Rough figures, taken from calculations and perturbed at random

When C at a site normally held by N with a single Sc atom replacing Ga as its nearest neighbour in hexagonal GaN is calculated with approximate HSE06 (remark: the host may rearrange around C_N(+3)), the binding energy at E_F = the valence band's top is 0.79 eV. When a complex of a Ti_Al substitution and a hydrogen atom at an interstitial site in alpha-Al2O3 (R-3c) is calculated with approximate HSE06, the binding energy for all-neutral constituents is 2.33 eV.